- trigonal Mg2Rh4TcSn (P-31m): ML-r²SCAN colour parameter L* 80.6
- orthorhombic barium manganese tetrafluoride (Cmc2_1): ML-r2SCAN+U largest on-site spin moment (sphere-integrated) 4.21 Bohr magnetons